We used a machine-learned model to estimate what the named method would give for every value below; these are not calculations or measurements. Some random noise has been added.

As for Ag (001)/PdCoO2 (01-12) (delafossite type) with 8.1 atoms of fluorine per square nanometre between film and substrate (remark: not checked against measurements), the impurity-modified work of separation with ML-DFT (r2SCAN) comes out at about 1.1 J m⁻².
Evaluating the film-substrate work of separation (including relaxation, with the impurity remaining on the surface where it is more stable) for the interface between Pb (001) and N-ended Ti3AlN (001) (antiperovskite type) containing 5.9 atoms/nm² of chlorine (remark: not checked against measurements) with ML-DFT (r2SCAN) gives about 0.1 J m⁻².
In the case of a single bismuth atom replacing Si at the interface that Si (100) forms with HfGe (remark: an idealized interface), the interface segregation energy (referenced to the dopant inside the semiconductor, negative if the best interface site attracts it) from ML-DFT (r2SCAN) is -1.0 eV.
System: an extra silver atom between lattice sites at the interface of Cu3Se2 on Si (100) (remark: an idealized interface); functional: ML-DFT (r2SCAN); segregation energy (negative when the best interface site is more stable than a site inside the semiconductor): about -1.8 eV.
In this work, the relaxed work of separation (cost per unit area of detaching the film, with the impurity on the more favourable face) for a film of TiN (001) on Pd2Si (11-21) (Fe2P type) with a sheet density of 6.6e14 fluorine atoms per cm² at the interface (remark: not checked against measurements) at the ML-DFT (r2SCAN) level is about 0.4 J m⁻².
Checked the ML-r2SCAN+rVV10 work of separation for MoB (110) (α-MoB type) covered first with 0.40 ML of carbon and then with Ag (111) (remark: this method has passed no lab check, and failed one on pairs that react) and got about 1.71 J m⁻².
Note that the ML-hybrid DFT (HSE06) Eb (energy cost of separating the pair) for neutral pair from neutral constituents for the iron interstitial paired with the tantalum interstitial in GaN is 2.2 eV.
Question: For an interface between NbO and Si (111) containing a substitutional arsenic atom (remark: an idealized interface), what is the minimum segregation energy (interface minus semiconductor interior, at the most favourable site) in ML-DFT (r2SCAN)? Answer: -1.39 eV.
Evaluating the interstitial binding energy (relative to the existing neutral cluster and a distant neutral interstitial, positive if bound) for zinc at an interstitial site attached to a vacant site bordered by one N in substitutional positions in diamond cubic silicon (Fd3̄m) with ML-hybrid DFT (HSE06) gives 4.7 eV.
At the ML-DFT (r2SCAN) level, the dopant segregation energy (positive if the dopant prefers the semiconductor interior to every interface site) for the Mg_Ge substitutional defect at the interface that Ge (100) forms with VSi2 (remark: an idealized interface) is -0.93 eV.
Next is the Pd (111)/RuO2 (110) (rutile type) junction incorporating 7.7 hydrogen atoms per square nanometre (remark: not checked against measurements), where ML-DFT (r2SCAN) puts the relaxed work of separation (impurity left on the energetically preferred surface) at about 1.0 J m⁻².
Here the segregation energy (energy change on moving the dopant from inside the semiconductor to its most stable interface site) for antimony substituting for Si in the interfacial region of W/Si (100) (remark: an idealized interface) is given by ML-DFT (r2SCAN) as about -0.99 eV.
We report the ML-r2SCAN+rVV10 impurity-modified work of separation for the Ni (001)/Y2SiO5 (001) (X2 oxyorthosilicate type) boundary decorated with phosphorus impurities at 1.2e15 cm⁻² (remark: this method failed a lab check: a work of adhesion's change between two substrates) as about 0.93 J m⁻².
Turning to Pb (001) deposited over 8.3e14 atoms/cm² of hydrogen on TaN (110) (rock salt structure) (remark: this method has passed no lab check, and failed one on pairs that react), the ML-r2SCAN+rVV10 relaxed separation energy per unit area amounts to 0.6 J m⁻².
For an overlayer of Au (111) on TaSi2 (11-21) (C40 type) with 5.2e14 carbon atoms per square centimetre at the buried interface (remark: this method has passed no lab check, and failed one on pairs that react), we find the ML-r2SCAN+rVV10 work of separation after relaxation to be 2.0 J m⁻².
Checked the ML-hybrid DFT (HSE06) Eb (positive = bound) for neutral defects for the W_{i}–Zr_{Si} pair in zinc-blende SiGe (ordered alloy) and got 1.00 eV.
Here the association energy (neutral defects, energy cost of separating the pair) for a Te–Mo defect pair (Te(O)–Mo(In)) in bixbyite In2O3 (Ia-3, no. 206) is given by ML-hybrid DFT (HSE06) as 0.1 eV.
